Surrogate-model predictions

Calculations on orthorhombic FeAl3Si2(001)/cubic sodium bromide (100) with ML-predicted r2SCAN+rVV10 (remark: this method failed a lab check: work of separation) yield an ideal work of separation of 0.41 J/m^2.

Calculations on Cmcm Zr3AlN(001) on P2/c GdTaO4(010) with ML-predicted r2SCAN+rVV10 (remark: this method failed a lab check: work of separation) yield an ideal work of separation of 1.63 J/m^2.

Calculations on rhombohedral LaCuO3(10-14)/hexagonal Ti2AlC(0001) with ML-predicted r2SCAN+rVV10 yield an ideal work of separation of 7.48 J/m^2.

With ML-predicted r2SCAN+rVV10, we obtain for P6422 TaSi2(10-11) on Cmcm ZrTe5(010) an ideal work of separation of 1.02 J/m^2.